Values estimated by a neural network for real and hypothetical materials.

Crystal  Space group  Theory  Shear sound velocity [km/s]
orthorhombic Th2ZrSi5  Fddd, orthorhombic  ML-r2SCAN  3.03